crystal  theory  remark  Φ_Bn [eV]
Ta2Co on ZnS(001)  ML-r2SCAN with HSE06 band edges  this method failed a lab check  1.20
TaNi3 on an AlGaAs2(110) substrate  ML-r2SCAN with HSE06 band edges  this method failed a lab check  0.83
ZrRuSi on a β-Ga2O3(-201) substrate  ML-r2SCAN with HSE06 band edges  this method failed a lab check  -0.17
ScZn on a Cd2SeTe(001) substrate  ML-r2SCAN with HSE06 band edges  this method failed a lab check  -0.15
TiCo2 on a Ge(110) substrate  ML-r2SCAN with HSE06 band edges  this method failed a lab check  0.46
TaSn2 on a 6H-SiC(0001) substrate  ML-r2SCAN with HSE06 band edges  this method failed a lab check  0.68
YGa on a diamond(110) substrate  ML-r2SCAN with HSE06 band edges  this method failed a lab check  4.18
NbO on a H-terminated diamond(100) substrate  ML-r2SCAN with HSE06 band edges  this method failed a lab check  4.74
Ti2Pd on a GaP(100) substrate  ML-r2SCAN with HSE06 band edges  this method failed a lab check  1.03
Ni2In3 on β-Ga2O3(001)  ML-r2SCAN with HSE06 band edges  this method failed a lab check  0.96
Sc5Sn3 on a Ge(111) substrate  ML-r2SCAN with HSE06 band edges  this method failed a lab check  0.40
PdCu3 on an AlGaN2(0001) substrate  ML-r2SCAN with HSE06 band edges  this method failed a lab check  1.97
ScPt on a GaSb(100) substrate  ML-r2SCAN with HSE06 band edges  this method failed a lab check  0.21
V3Pd on an AlN(000-1) substrate  ML-r2SCAN with HSE06 band edges  this method failed a lab check  2.18
Hf2Au on a ZnO(0001) substrate  ML-r2SCAN with HSE06 band edges  this method failed a lab check  -0.44
Rh3Se8 on an InGaAs2(001) substrate  ML-r2SCAN with HSE06 band edges  this method failed a lab check  -0.02
HfGe on an AlGaN2(10-10) substrate  ML-r2SCAN with HSE06 band edges  this method failed a lab check  1.47
Y3Au2 on ZnO(0001)  ML-r2SCAN with HSE06 band edges  this method failed a lab check  -0.34
CrCo2Ga on an AlN(000-1) substrate  ML-r2SCAN with HSE06 band edges  this method failed a lab check  2.92
WIr on ZnO(000-1)  ML-r2SCAN with HSE06 band edges  this method failed a lab check  0.17
Mo2C on Cd2SeTe(110)  ML-r2SCAN with HSE06 band edges  this method failed a lab check  -0.30
TiAl on a diamond(111) substrate  ML-r2SCAN with HSE06 band edges  this method failed a lab check  4.11
Ta2B on a Si(100) substrate, with interfacial Ge  ML-r2SCAN with HSE06 band edges  this method failed a lab check  0.39
Mg5Ga2 on GaN(10-10)  ML-r2SCAN with HSE06 band edges  this method failed a lab check  1.13